Estimates for ideal, clean interfaces

ML-estimated r²SCAN+rVV10 gives CsCuO (100) on InBO$_{3}$ (10$\bar{1}$1) a work of separation (WoS) of 1.29 J/m^2.
ML-estimated r²SCAN+rVV10 gives HfSi (001) on PrBr$_{3}$ (10$\bar{1}$1) (remark: this method failed a lab check: work of separation) a work of separation (WoS) of 0.68 J/m^2.
ML-estimated r²SCAN+rVV10 gives bcc W (100) on Nb$_{5}$Se$_{4}$ (110) a work of separation (WoS) of 2.76 J/m^2.
ML-estimated r²SCAN+rVV10 gives Ti$_{8}$C$_{5}$ (0001) on MnPS$_{3}$ (001) (remark: this method failed a lab check: work of separation) a work of separation (WoS) of 3.33 J/m^2.
ML-estimated r²SCAN+rVV10 predicts that RuAl (100) on CoB (001) has a work of separation (WoS) of 5.31 J/m^2.
ML-estimated r²SCAN+rVV10 gives LiPb (11$\bar{2}$0) on In (001) a work of separation (WoS) of 0.86 J/m^2.
ML-estimated r²SCAN+rVV10 gives GaS (0001) on PbS (111) a work of separation (WoS) of 0.19 J/m^2.
ML-estimated r²SCAN+rVV10 predicts that Fm-3m HfC(100) on Pna21 CdP2(100) (remark: this method failed a lab check: work of separation) has a work of separation (WoS) of 0.95 J/m^2.
ML-estimated r²SCAN+rVV10 predicts that BeO (10$\bar{1}$0) on LaSeF (10$\bar{1}$0) has a work of separation (WoS) of 1.03 J/m^2.
ML-estimated r²SCAN+rVV10 gives PtCoO$_{2}$ (01$\bar{1}$2) on Al (100) a work of separation (WoS) of 2.97 J/m^2.
ML-estimated r²SCAN+rVV10 gives Fd-3m C(100) on P21/c NdS2(010) a work of separation (WoS) of 1.9 J/m^2.
ML-estimated r²SCAN+rVV10 predicts that Tm (0001) on Al (111) has a work of separation (WoS) of 2.72 J/m^2.
ML-estimated r²SCAN+rVV10 gives Ce (111) bonded to Nb-ended Nb$_{2}$AlC (0001) (211 MAX structure) (remark: this method has passed no lab check, and failed one on pairs that react) an interfacial cleavage energy of 3.44 J/m^2.
ML-estimated r²SCAN+rVV10 predicts that P6/mmm NbB2(10-11) on P6222 TaGe2(10-11) has a work of separation (WoS) of 2.25 J/m^2.
ML-estimated r²SCAN+rVV10 predicts that LaRhO$_{3}$ (100) on LaFeO$_{3}$ (100) has a work of separation (WoS) of 3.33 J/m^2.
ML-estimated r²SCAN+rVV10 gives Ni$_{2}$Ge (001) on Sn (101) a work of separation (WoS) of 2.98 J/m^2.
ML-estimated r²SCAN+rVV10 predicts that RuB$_{2}$ (100) on HfB$_{2}$ (0001) has a work of separation (WoS) of 5.16 J/m^2.
ML-estimated r²SCAN+rVV10 gives P4/nmm NdSF(001) on P-43m Cu3VSe4(100) a work of separation (WoS) of 0.84 J/m^2.
ML-estimated r²SCAN+rVV10 predicts that Ca (001) bonded to HfO$_{2}$ (100) (polar orthorhombic hafnia structure) (remark: this method failed a lab check: a work of adhesion's change between two substrates) has an interfacial cleavage energy of 1.53 J/m^2.
ML-estimated r²SCAN+rVV10 predicts that Cs (111) on LaNi$_{2}$ (111) has a work of separation (WoS) of 0.59 J/m^2.
ML-estimated r²SCAN+rVV10 predicts that I-42d ZnGeAs2(100) on P-4m2 Si3Ge(110) [diamond structure (100)] has a work of separation (WoS) of 2.89 J/m^2.
ML-estimated r²SCAN+rVV10 predicts that Pbam Ru5Si3(010) on Pm-3m K3OI(100) (remark: this method failed a lab check: work of separation) has a work of separation (WoS) of 1.53 J/m^2.
ML-estimated r²SCAN+rVV10 gives Im-3m Ta(100) on Pmmn CrSBr(001) (remark: this method failed a lab check: work of separation) a work of separation (WoS) of 0.85 J/m^2.
ML-estimated r²SCAN+rVV10 gives Pnma MoGe2(001) on P42/mnm MgF2(100) (remark: this method failed a lab check: work of separation) a work of separation (WoS) of 0.43 J/m^2.
ML-estimated r²SCAN+rVV10 predicts that Cu$_{3}$Al (100) on PtCoO$_{2}$ (0001) has a work of separation (WoS) of 5.35 J/m^2.
ML-estimated r²SCAN+rVV10 predicts that Fm-3m Ir(110) on Im-3m Li(110) has a work of separation (WoS) of 3.66 J/m^2.
ML-estimated r²SCAN+rVV10 predicts that MgSe$_{2}$ (100) on CuRhO$_{2}$ (10$\bar{1}$4) has a work of separation (WoS) of 1.39 J/m^2.
ML-estimated r²SCAN+rVV10 gives Zr$_{5}$Te$_{4}$ (100) on Ir$_{2}$Si (001) a work of separation (WoS) of 1.69 J/m^2.
ML-estimated r²SCAN+rVV10 gives Zn$_{2}$SnO$_{4}$ (010) [spinel (110)] on Cu$_{2}$O (110) a work of separation (WoS) of 1.56 J/m^2.
ML-estimated r²SCAN+rVV10 predicts that Ce (001) bonded to In$_{2}$O$_{3}$ (11$\bar{2}$0) (corundum structure) (remark: this method failed a lab check: a work of adhesion's change between two substrates) has an interfacial cleavage energy of 3.78 J/m^2.
ML-estimated r²SCAN+rVV10 gives Co$_{2}$Al$_{9}$ (101) on TiSe$_{2}$ (0001) a work of separation (WoS) of 1.46 J/m^2.
ML-estimated r²SCAN+rVV10 gives Co$_{2}$FeSi (111) on LiF (100) (remark: this method failed a lab check: work of separation) a work of separation (WoS) of 0.52 J/m^2.